These calculated values have been blurred a little, so none is exact.

Property: pair binding energy (neutral pair from neutral constituents, positive means attraction); system: Zr at the Ga position adjacent to the H interstitial (Zr(Ga)–H(i)) in monoclinic Ga2O3; approximate HSE value: 0.4 eV.
The short answer is that the approximate HSE pair binding energy (neutral pair from neutral constituents, positive means attraction) for a substitutional Au dopant adjacent to a substitutional In dopant (Au(Si)–In(Si)) in Si-I is about 0.94 eV.
The approximate HSE prediction for the pair binding energy (neutral pair from neutral constituents, positive means attraction) of Nb on Hf's site next to a vacancy of Hf in monoclinic HfO2 (P21/c) (remark: the host may rearrange around Nb_Hf–v_Hf(0); Nb_Hf–v_Hf can rearrange into a lower defect; the host may rearrange around v_Hf(0)) is about 2.02 eV.
The approximate HSE value of the pair binding energy (neutral pair from neutral constituents, positive means attraction) for As on Si's site next to Sb on Si's site in zinc-blende SiGe (F-43m, an ordered alloy) is about 0.2 eV.
With approximate HSE, the pair binding energy (neutral pair from neutral constituents, positive means attraction) for Al at the Ge position adjacent to the H interstitial (Al(Ge)–H(i)) in α-quartz GeO2 (P3121, no. 152) is about 5.16 eV.
